Neither calculated nor measured, every value below is a machine-learned model's estimate of what the named method would find. Some random noise has been added.

Checked the estimated r2SCAN interfacial dopant segregation energy for amorphous Y2Zr2O7 on Si3Ge(001) with one Cu atom in an interstitial position at the interface (remark: an idealized interface; a learned potential made the glass) and got -0.3 eV.
Entry for the Zr_Si substitutional defect as a nearest neighbour of N on the Si sublattice in Si (Fd-3m): estimated HSE06 association energy (energy released on pairing, with all species neutral) = 2.1 eV.
Q: What is the estimated r2SCAN segregation energy (dopant energy at the best interface site minus that inside the semiconductor) for the Ga-on-Ge substitution sitting between the Ni2Si film and the Ge(111) surface (remark: an idealized interface)? A: -0.8 eV.
The estimated HSE06 data give the binding energy (drop in energy from two distant neutral defects to one neutral pair) for As on the O sublattice and B at an interstitial site on neighbouring sites in wurtzite ZnO as about 2.35 eV.
We consider the vacancy-centred Al2V cluster in germanium after capturing the Pd interstitial, for which the estimated HSE06 sequential binding energy (energy with which the preformed neutral cluster holds one further neutral interstitial) is about 3.36 eV.
The estimated r2SCAN value of the segregation energy per atom (most stable interface position minus a position inside the semiconductor) for the Ta interstitial located at the Si(001)/amorphous ErLaO3 boundary (remark: an idealized interface; a learned potential made the glass) is about -3.4 eV.
The estimated r2SCAN+rVV10 interfacial work of separation for the Pt3Sn(111)/rhombohedral trifluoride-type AlF3(01-12) junction incorporating a sheet density of 1.2e15 P atoms per cm² (remark: this method failed a lab check: a work of adhesion's change between two substrates) is about 0.2 J/m².
[estimated r2SCAN] The dopant segregation energy for a single Pt interstitial at the interface that Si(001) forms with ScPt3 (remark: an idealized interface) is about -2.0 eV.
Density functional theory with estimated r2SCAN puts the interface segregation energy (lowest-energy interface site minus semiconductor bulk site) for one Ni atom in an interstitial position at the interface that Si(111) forms with Cu (fcc) (remark: an idealized interface) at about -1.05 eV.
For a layer of Ir(001) on a substrate of pseudobrookite-type Ta3N5(011) with C at a dose of 8.0e14 cm^-2 sandwiched between them (remark: not checked against measurements), estimated r2SCAN gives the separation energy per unit area (after relaxation, impurity kept on the side that minimizes the energy) as 1.68 J/m².
As for the Ni-on-Si substitution as a nearest neighbour of one Al atom in an interstitial position in SiGe (F-43m), the pair stabilization energy (energy saved by combining two neutral defects into a neutral complex) with estimated HSE06 comes out at 2.78 eV.
System: the W(110)/B-type pentoxide-type Nb2O5(111) interface after the addition of F impurities at 6.9e14 cm⁻² (remark: not checked against measurements); functional: estimated r2SCAN; separation energy per unit area (after relaxation, impurity kept on the side that minimizes the energy): 0.4 J/m².
The estimated r2SCAN+rVV10 functional places the relaxed work of separation for a layer of TiN(001) on a substrate of YF3(010) (β-YF3 structure) with O at 12.7 atoms per nm² sandwiched between them (remark: this method failed a lab check: a work of adhesion's change between two substrates) at 0.5 J/m2.
